Surrogate-model predictions

* Pm-3m MgAu(110) on F-43m ZnSe(110): ML-predicted r²SCAN+rVV10 (remark: this method failed a lab check: work of separation) work of separation 0.83 J/m²
* Pmmn CuTe(001) on Im-3m Nb(100): ML-predicted r²SCAN+rVV10 work of separation 2.41 J/m²